Estimated by a model fitted to DFT

* Immm LiC(101) on P63mc AlN(10-10): ML-estimated r²SCAN+rVV10 work of separation 1.58 J/m²
* TbZn(110) [Pm-3m]/ZnS(110) [F-43m] interface: ML-estimated r²SCAN+rVV10 (remark: this method failed a lab check: work of separation) work of separation 1.65 J/m²
* Pm-3n V3Si(111) on I41md TaP(001): ML-estimated r²SCAN+rVV10 work of separation 5.21 J/m²
* P63/mmc Dy(0001) on Cmcm YGe(010): ML-estimated r²SCAN+rVV10 work of separation 2.28 J/m²
* Pnma Ni2Si(100) on Fm-3m Co(100): ML-estimated r²SCAN+rVV10 work of separation 4.13 J/m²
* NbIr(100) [P4/mmm]/Mo₃Si(110) [Pm-3n] interface: ML-estimated r²SCAN+rVV10 work of separation 5.9 J/m²
* Mo₃Ge(111) [Pm-3n]/Ti₅Si₄(100) [P4₁2₁2] interface: ML-estimated r²SCAN+rVV10 work of separation 4.84 J/m²
* Pm-3m MgAu(110) on P63/mcm Zr5Si3(10-10): ML-estimated r²SCAN+rVV10 work of separation 2.84 J/m²